Machine-learning estimates, not calculations

Q: What does estimated r²SCAN+rVV10 give for a Hf5Si3(10-10)/ZnSb(100) stack (remark: this method failed a lab check: work of separation)?
A: The work of separation is 2.46 J/m^2.

Q: What does estimated r²SCAN+rVV10 give for a TaTe4(100)/PtSn2(110) stack?
A: The work of separation is 0.57 J/m^2.

Task: estimate the estimated r²SCAN+rVV10 result for a NbAs(001)/Ca3PN(100) stack (remark: this method failed a lab check: work of separation).
Answer: work of separation 2.2 J/m^2

Q: What does estimated r²SCAN+rVV10 give for a TaNi3(010)/PtTe2(0001) stack?
A: The work of separation is 2.34 J/m^2.

Task: estimate the estimated r²SCAN+rVV10 result for a PtSi(100)/TaRu(101) stack.
Answer: work of separation 3.89 J/m^2

Q: What does estimated r²SCAN+rVV10 give for a Hf2Ge(101)/Rb2PtC2(10-10) stack (remark: this method failed a lab check: work of separation)?
A: The work of separation is 0.38 J/m^2.

Task: estimate the estimated r²SCAN+rVV10 result for an Ag2BaGeS4(100)/Ga2Te5(100) stack.
Answer: work of separation 0.58 J/m^2

Task: estimate the estimated r²SCAN+rVV10 result for Fm-3m KH(100) on Fm-3m KI(100).
Answer: work of separation 0.19 J/m^2

Task: estimate the estimated r²SCAN+rVV10 result for a SrBi2O4(100)/MoSe2(0001) stack.
Answer: work of separation 0.27 J/m^2

Q: What does estimated r²SCAN+rVV10 give for a TaC(100)/hexagonal La(0001) stack?
A: The work of separation is 2.48 J/m^2.

Q: What does estimated r²SCAN+rVV10 give for Li(110)/spinel-structured MgGa2O4(001) (remark: this method failed a lab check: a work of adhesion's change between two substrates)?
A: The work of separation is 1.49 J/m^2.

Q: What does estimated r²SCAN+rVV10 give for Al(001)/rhombohedral oxyfluoride-structured YOF(0001) (remark: this method failed a lab check: a work of adhesion's change between two substrates)?
A: The work of separation is 0.28 J/m^2.

Q: What does estimated r²SCAN+rVV10 give for a Rh(110)/ZrCl2(0001) stack (remark: this method failed a lab check: work of separation)?
A: The work of separation is 0.51 J/m^2.

Q: What does estimated r²SCAN+rVV10 give for a Ta2N(11-2-1)/Nb3Te4(10-10) stack?
A: The work of separation is 1.83 J/m^2.

Task: estimate the estimated r²SCAN+rVV10 result for Au(111)/Hf-terminated orthorhombic perovskite-structured SrHfO3(010) (remark: this method failed a lab check: a work of adhesion's change between two substrates).
Answer: work of separation 1 J/m^2

Q: What does estimated r²SCAN+rVV10 give for Pm-3m YAg(110) on Cmcm ZrSi2(010)?
A: The work of separation is 3.21 J/m^2.